Estimates for ideal, clean interfaces

formula, method, remark, work of separation [J m⁻²]
film of BaZnO2(01-12) on MgMoN2(10-12), ML-predicted r2SCAN+rVV10, -, 1.58
film of ZrS(001) on Ge(100), ML-predicted r2SCAN+rVV10, this method failed a lab check: work of separation, 0.85
P6/mmm ThNi2(10-11) on I4/mcm Hf2Si(211), ML-predicted r2SCAN+rVV10, -, 3.45
film of ScB2(0001) on TmMg(100), ML-predicted r2SCAN+rVV10, -, 4.36
Sn(100) on TaSi2(11−21) (C40 structure), ML-predicted r2SCAN+rVV10, "this method has passed no lab check, and failed one on pairs that react", 1.73
film of WSi2(001) on SrS(100), ML-predicted r2SCAN+rVV10, this method failed a lab check: work of separation, 0.76
film of Bi3Se4(0001) on CuS(0001), ML-predicted r2SCAN+rVV10, -, 0.57
film of Mg(0001) on ScF3(110), ML-predicted r2SCAN+rVV10, this method failed a lab check: work of separation, 0.46
film of ZrMo2(110) on CuBSe2(101), ML-predicted r2SCAN+rVV10, this method failed a lab check: work of separation, 2.97
Ce(001)/Sr-terminated SrVO3(001) interface, ML-predicted r2SCAN+rVV10, "this method has passed no lab check, and failed one on pairs that react", 1.68
film of Co2AlSi2(11-20) on Nb2GaC(0001), ML-predicted r2SCAN+rVV10, -, 4.53
P63/mcm Zr5Ge3(10-10) on Fm-3m Co(100), ML-predicted r2SCAN+rVV10, -, 4.04